Task: estimate the ML model of the study of a defect (r2SCAN+rVV10, against HSE06's band edges) result for Si incorporated on the Ga sublattice (SiGa) in hexagonal gallium(III) antimonide (space group No. 186) (remark: further charges may be stable).
Answer: defect formation energy for a midgap Fermi level, minimized over the allowed atomic chemical potentials 0.85 eV

Task: estimate the ML-r2SCAN result for the rhombohedral Os$_3$Se$_3$Cl(10-11) surface (space group No. 148).
Answer: adsorption energy E$_{ads}$ of S at the r2SCAN level -0.64 eV

Q: What does ML-r2SCAN+rVV10 give for the GaGeTe bilayer (remark: this method failed a lab check)?
A: The work of adhesion is 0.251 J m-2.

Q: What does ML-r2SCAN with HSE06 band edges give for the Hf$_2$Si/O-terminated diamond(111) interface (remark: this method failed a lab check)?
A: The Schottky barrier height for electrons is 3.10 eV.